At the ML-r2SCAN+rVV10 level, glassy In17.1Mg11.5W8.6O62.8 (remark: a learned potential made the glass) shows a Young's modulus of 92 GPa.

According to ML-r2SCAN+rVV10, glassy Y–Al–O–N (41.9 at.% Y, 2.7 at.% Al, 32.7 at.% O and 22.7 at.% N) (remark: a learned potential made the glass) has a Young's modulus of 106 GPa.

At the ML-r2SCAN+rVV10 level, glassy Si16.7Ti9.7Al8.3O65.3 (remark: a learned potential made the glass) shows a Young's modulus of 80 GPa.

According to ML-r²SCAN, non-crystalline TaNiP (atomic ratio Ta:Ni:P = 69:17:14) (remark: a learned potential made the glass; the modulus is about 15% above a fully relaxed glass's) has a Young's modulus of 172 GPa.

According to ML-r2SCAN+rVV10, glassy Al–Zr–Hf–O–N (15.9 at.% Al, 12.7 at.% Zr, 12.2 at.% Hf, 30.2 at.% O and 29 at.% N) (remark: a learned potential made the glass) has a Young's modulus of 160 GPa.

According to ML-r²SCAN, non-crystalline TiSiB (atomic ratio Ti:Si:B = 87:6:7) (remark: a learned potential made the glass; the modulus is about 15% above a fully relaxed glass's) has a Young's modulus of 107 GPa.

According to ML-r2SCAN+rVV10, glassy Ti20.9Ba18.6O60.5 (remark: a learned potential made the glass) has a Young's modulus of 60 GPa.

According to ML-r2SCAN+rVV10, glassy Si–Al–Mg–B–O–N (23.9 at.% Si, 7.8 at.% Al, 6.9 at.% Mg, 4.8 at.% B, 22.6 at.% O and 34 at.% N) (remark: a learned potential made the glass) has a Young's modulus of 169 GPa.